zinc silicon diarsenide (ZnSiAs$_2$) (I$\bar{4}$2d, tetragonal)
functional: ML-r2SCAN+rVV10
r2SCAN-BTE orientationally averaged lattice thermal conductivity at 300 K in the isotopically pure limit: 24 W/(m·K)

Ca$_2$SnI$_2$Br$_4$ (P$\bar{4}$m2, tetragonal), temperature: 300
functional: ML-r2SCAN
r2SCAN-BTE orientationally averaged lattice thermal conductivity at 300 K in the isotopically pure limit: 0.6 W/(m·K)